Values estimated by a neural network for possibly hypothetical materials.

At the ML-r2SCAN level, triclinic KHg (P-1, No. 2) shows an electron-phonon resistivity at 300 K of 51 μΩ-cm.

According to ML-r2SCAN, Nb4GaC3 (P63/mmc) has an electron-phonon resistivity at 300 K of 37.1 μΩ-cm.

According to ML-r2SCAN, monoclinic Sc2RhNbMoIn (C2/m, No. 12) has an electron-phonon resistivity at 300 K of 62 μΩ-cm.

At the ML-r2SCAN level, rhombohedral K2Co3Ga13 (R-3, No. 148) shows an electron-phonon resistivity at 300 K of 75 μΩ-cm.

At the ML-PBEsol level, monoclinic La4SiPS2 (P2/m, No. 10) shows an electron-phonon resistivity at 300 K of 24.6 μΩ-cm.

According to ML-PBEsol, monoclinic NbFeP16Os3Ru3 (C2, No. 5) has an electron-phonon resistivity at 300 K of 97 μΩ-cm.

According to ML-r2SCAN, LaAg4P3Au2 (P-3m1) has an electron-phonon resistivity at 300 K of 41.0 μΩ-cm.

At the ML-r2SCAN level, tetragonal Sr7LaMg8Cu4 (P4/mbm, No. 127) shows an electron-phonon resistivity at 300 K of 54 μΩ-cm.